Rough figures, taken from calculations and perturbed at random

According to approximate HSE06, substitutional Cd on the Ga site and F at an interstitial site side by side in wurtzite GaN (remark: Cd_Ga–F_i can rearrange into a lower defect; F_i can rearrange into a lower defect) has a binding energy of the complex formed via Cd_Ga(-1) + F_i(-1) → Cd_Ga–F_i(-2) of -0.11 eV.
At the approximate HSE06 level, substitutional Ge on the C sublattice next to a S_C substitution in diamond shows a charge transition level (0/-1) below the conduction band minimum of 0.26 eV.
According to approximate HSE06, a complex of B at a Si site and C in place of one Si atom in alpha-quartz SiO2 (space group P3221) has a binding energy, neutral complex from neutral partners of 1.08 eV.
According to approximate HSE06, Mg at a site normally held by Sc immediately neighbouring a single F atom replacing O in cubic Sc2O3 (space group Ia-3) has a complex binding energy with E_F at mid-gap of 0.31 eV.
According to approximate HSE06, substitutional Nb on the Hf sublattice next to substitutional S on the O sublattice in monoclinic HfO2 (space group P21/c) (remark: a level of Nb_Hf–S_O may be missing) has a E_B (neutral) of 0.25 eV.
At the approximate HSE06 level, the -1 state of P_i in GeO2 (space group P3121) (α-quartz) (remark: In r2SCAN a form with the displaced host atom further from the guest, or the host further rearranged, lies up to 0.3 eV below the lowest compact form) shows an activation energy for migration (in all three dimensions) of 2.65 eV.
According to approximate HSE06, Cl in place of one O atom next to Ga on the Al site in alpha-Al2O3 (space group R-3c) has a complex binding energy, Cl_O(+1) + Ga_Al(0) → Cl_O–Ga_Al(+1) of -0.41 eV.
At the approximate HSE06 level, a nearest-neighbor pair of a silicon atom occupying a zinc site and sulfur in place of one oxygen atom in wurtzite ZnO shows a binding energy, neutral complex from neutral partners of -0.61 eV.
At the approximate HSE06 level, the Zn_In substitutional defect and one Ga atom in place of a host In atom side by side in bixbyite In2O3 (space group Ia-3) (remark: the host may rearrange around Ga_In–Zn_In(+1); the host may rearrange around Zn_In(+1)) shows a binding energy (positive if they attract) (Ga_In(0) + Zn_In(+1) → Ga_In–Zn_In(+1)) of 0.25 eV.
According to approximate HSE06, Ge on Zr's site next to La on Zr's site in monoclinic ZrO2 has a pair binding energy at total charge -3 of -0.65 eV.
According to approximate HSE06, the Ga_Sn-Ga_Sn pair in tetragonal SnO has an energy gain upon Ga_Sn(-1) + Ga_Sn(-1) → Ga_Sn–Ga_Sn(-2) of -0.23 eV.
At the approximate HSE06 level, Zn substituting for Al next to Zr occupying one Al site in wurtzite AlN shows a reaction energy gain for Zn_Al(0) + Zr_Al(+1) → Zn_Al–Zr_Al(+1) of 0.17 eV.
According to approximate HSE06, a vacant Ga site adjacent to Al at a site normally held by Ga in monoclinic Ga2O3 (remark: Al_Ga–v_Ga(+1) can rearrange into a lower defect; Al_Ga–v_Ga can rearrange into a lower defect) has a transition level above valence band (+1/0) of 0.46 eV.
At the approximate r2SCAN level, diffusing Be interstitials with charge +2 in HfZrO4 (ordered ferroelectric) shows a migration energy (along [1 0 0]) of 1.13 eV.
At the approximate r2SCAN level, interstitial P diffusion in Si2N2O (space group Cmc21) (orthorhombic, charge +1) shows a diffusion barrier (along [0 0 1]) of 0.99 eV.
According to approximate HSE06, the nearest-neighbour configuration of an empty Al lattice site and interstitial H in rhombohedral LaAlO3 (space group R-3c) (remark: the host may rearrange around v_Al–H_i(0)) has a transition level above valence band (0/-2) of 0.79 eV.
At the approximate HSE06 level, the +1 state of Br in interstitial configuration in hexagonal La2O3 shows a migration barrier (within the (0 0 1) plane) of 2.94 eV.
At the approximate HSE06 level, O occupying one P site immediately neighbouring N substituting for P in cubic InP (space group F-43m) shows a binding energy (attraction positive) for N_P(0) + O_P(0) → N_P–O_P(0) of 0.57 eV.
At the approximate HSE06 level, one N atom in place of a host O atom immediately neighbouring substitutional N on the O site in rock-salt MgO shows a transition level for -1/-2 relative to the VBM of 3.03 eV.
At the approximate HSE06 level, the F_O-Si_Hf complex in HfSiO4 (space group I41/amd) shows a +1/0 transition level relative to the CBM (downward) of 2.61 eV.
At the approximate HSE06 level, a complex of a Be atom occupying an Al site and a missing As atom in zinc-blende AlAs shows a binding energy (positive if they attract) (Be_Al(-1) + v_As(0) → Be_Al–v_As(-1)) of 0.13 eV.
At the approximate HSE06 level, a bismuth atom occupying a germanium site paired with interstitial hydrogen in germanium shows a binding energy for all-neutral constituents of 1.56 eV.
At the approximate HSE06 level, Hf on In's site next to Li on Zn's site in InGaZnO4 (space group P2/m) (an ordered alloy) shows a transition level for +1/0 relative to the VBM of 0.53 eV.
At the approximate r2SCAN level, vacancy-mediated W diffusion in SnO2 (space group P42/mnm) (rutile, on Sn's site, paired with a vacancy of Sn, charge -2) shows a migration barrier (along [0 0 1]) of 3.85 eV.
According to approximate HSE06, a sulfur atom occupying a silicon site next to an extra, interstitial chlorine atom in silicon (remark: the host may rearrange around S_Si–Cl_i(-1); at or just beyond a band edge in HSE06) has a thermodynamic charge transition level (0/-1) from the valence band of 1.5 eV.
At the approximate HSE06 level, the La_Ca-V_Ca complex in fluorite CaF2 shows a 0/-1 charge-state transition energy above the VBM of 1.28 eV.
At the approximate r2SCAN level, the interstitial P atom, q = -1 in ZrSiO4 (zircon-type) shows a rate-limiting migration barrier (along [0 0 1]) of 0.62 eV.
At the approximate HSE06 level, the nearest-neighbour configuration of interstitial H and substitutional Cl on the C site in 4H-SiC shows a binding energy, neutral complex from neutral partners of 2.3 eV.
According to approximate HSE06, the O vacancy beside Al at a Ti site in rutile TiO2 (remark: sensitive to the host's soft mode) has a position of the +2/+1 level above the VBM of 0.98 eV.
According to approximate HSE06, the Si_N-H_i pair in β-Si3N4 (space group P63/m) has an association energy for Si_N(+1) + H_i(+1) → Si_N–H_i(+2) of -0.49 eV.
According to approximate r2SCAN, C_O bound to a nearest-neighbour O vacancy with charge 0 in LiTaO3 (space group R3c) (rhombohedral) (remark: The lowest form's or the saddle's largest moves, in the smaller cell and then in HSE06, add up to over 0.8 Å, so HSE06's value is less sure) has a rate-limiting migration barrier (within the (0 0 1) plane) of 2.42 eV.